Calculated results with some random noise added

monoclinic HfO2, complex of an O vacancy and Hf-site Ti (V_O–Ti_Hf) by approximate hybrid DFT (HSE06) → (0/+1) thermodynamic transition level above the valence band edge 4.06 eV
α-Al2O3 (space group R-3c), complex of Al-site Zr and Al-site Mg (Zr_Al–Mg_Al) by approximate hybrid DFT (HSE06) → (-2/-1) thermodynamic transition level above the valence band edge 7.78 eV